Values estimated by a neural network for materials that may not exist (not first-principles results)

Nb2Ti2AuRbO10 (P2_1/m, #11) was studied in ML-r2SCAN, where its electronic permittivity equals 4.4.